{"formula": "Nd4Fe7Si6", "sg": "C2/m", "xc": "ML-r²SCAN", "transverse speed of sound [km/s]": 2.99}
{"formula": "tetragonal Au2Fe3La9Mg4", "sg": "#115", "xc": "ML-r²SCAN", "transverse speed of sound [km/s]": 1.56}
{"formula": "Dy3SnC", "sg": "Pm-3m", "xc": "ML-r²SCAN", "transverse speed of sound [km/s]": 2.80}
{"formula": "rhombohedral CoCuInSr", "sg": "#160", "xc": "ML-r²SCAN", "transverse speed of sound [km/s]": 2.02}
{"formula": "orthorhombic Ba3GaMg", "sg": "#63", "xc": "ML-r²SCAN", "transverse speed of sound [km/s]": 1.64}
{"formula": "CoPtZn2", "sg": "P4/mmm", "xc": "ML-r²SCAN", "transverse speed of sound [km/s]": 2.29}
{"formula": "orthorhombic Bi3Cs2Se6U", "sg": "#69", "xc": "ML-r2SCAN+rVV10", "transverse speed of sound [km/s]": 1.49}
{"formula": "monoclinic B4MgO10Y2", "sg": "#14", "xc": "ML-r²SCAN", "transverse speed of sound [km/s]": 5.14}